Surrogate-model predictions

[ML-estimated r2SCAN+rVV10] LuMg(110) (Pm-3m)/AgScSe2(10-14) (P-3m1) interface (remark: this method failed a lab check: work of separation): work of separation = 2.08 J/m^2
[ML-estimated r2SCAN+rVV10] Nb3Au(111) (Pm-3n)/Nb3Sn(111) (Pm-3n) interface: work of separation = 4.43 J/m^2
[ML-estimated r2SCAN+rVV10] Tl(0001) (P6_3/mmc)/VN(100) (Fm-3m) interface: work of separation = 0.88 J/m^2
[ML-estimated r2SCAN+rVV10] PtCoO2(01-12) (R-3m)/RuAl(110) (Pm-3m) interface: work of separation = 2.92 J/m^2
[ML-estimated r2SCAN+rVV10] MoGe2(100) (Pnma)/Pt5Se4(001) (P2_1/c) interface: work of separation = 1.42 J/m^2
[ML-estimated r2SCAN+rVV10] P4/mmm Ba2Nb5O9(001) on Pmmn RuB2(110): work of separation = 1.64 J/m^2
[ML-estimated r2SCAN+rVV10] I4/mmm Mn2Au(103) on P63/mmc Hf3Al3C5(0001): work of separation = 2.68 J/m^2
[ML-estimated r2SCAN+rVV10] Pm-3m Sr3SnO(110) on R-3m RbLuSe2(10-14) (remark: this method failed a lab check: work of separation): work of separation = 0.45 J/m^2